# Neural-network predictions for possibly hypothetical materials (not simulated directly)

ordered K₀.₈Na₀.₂I (space group No. 139) by ML-r2SCAN+rVV10 => effective mass of electrons 0.3 m0
FrAg(NO₃)₂ (space group No. 12) by ML-r²SCAN => effective mass of electrons 3 m0
Ca₃Nb₆B₂N₁₄ (space group No. 4) by ML-r²SCAN => effective mass of electrons 1.2 m0
Cs₈BaNbN₂₃O₄ (space group No. 144) by ML-r²SCAN => effective mass of electrons 11 m0